All values below are estimates from a machine-learned model of what the named method would give, not calculations or measurements. Some random noise has been added.

Estimated HSE06 | the Na_i defect directly beside substitutional Al on the Si site in SiGe, ordered as zinc blende (the real alloy is random) | defect-pair binding energy (all species neutral, positive for attraction) | 1.2 eV
In the estimated HSE06 description of the defect in Si made by adding Zn at an interstitial site to the vacancy-dopant cluster C4V (remark: all defects neutral), the binding energy of the added interstitial is 4.6 eV.
Note on the defect in germanium made by adding the Cl_i defect to the dopant-decorated vacancy P2V: interstitial trapping energy (energy before capture minus energy after, neutral charge states throughout) with estimated HSE06 is 3.4 eV.
[estimated HSE06] The binding energy (cost of moving the two defects far apart, all species neutral) for Zn at a site normally held by Ge paired with the O_i defect at nearest-neighbour distance in Ge is about 0.2 eV.
Entry for P at a site normally held by Ge and Ti at an interstitial site on neighbouring sites in Ge: estimated HSE06 pairing energy (isolated neutral defects minus neutral pair, positive if bound) = 0.7 eV.
We report the estimated HSE06 pair stabilization energy (energy saved by combining two neutral defects into a neutral complex) for the Be_Ge substitutional defect next to Mn at an interstitial site in germanium as 1.8 eV.
The value we adopt for the estimated HSE06 overall cluster binding energy (all species neutral, positive when more stable than the fully separated parts) of a single C3InV defect in Si is 2.8 eV.
Our estimated HSE06 estimate of the defect-defect binding energy for Sr occupying one Si site directly beside the Cr interstitial in SiGe (F-43m) (remark: all defects neutral) is about 2.5 eV.
Checked the estimated HSE06 complex binding energy (sum of the two neutral formation energies minus that of the neutral pair) for substitutional Ti on the Si site and La occupying one Si site side by side in silicon and got 2.7 eV.
Evaluating the neutral binding energy (referenced to the two isolated neutral defects, positive if pairing is favoured) for the first-neighbour pair formed by Hf at an interstitial site and Ni on the Ge sublattice in SiGe, ordered as zinc blende (the real alloy is random) with estimated HSE06 gives 2.3 eV.
For the binding energy (neutral pair relative to its separate neutral parts, positive if bound) of Al on the Ge sublattice directly beside Re at a site normally held by Ge in germanium, estimated HSE06 yields -0.1 eV.
The entry for a vacancy with one Zn and one Be on neighbouring lattice sites in Ge records the estimated HSE06 vacancy-dopant cluster binding energy (amount by which the neutral cluster lies below all its isolated neutral parts) as 2.0 eV.
Note that the estimated HSE06 pairwise binding energy for Au on the Ge sublattice with F at an interstitial site as its nearest neighbour in SiGe, ordered as zinc blende (the real alloy is random) (remark: all defects neutral) is 1.3 eV.
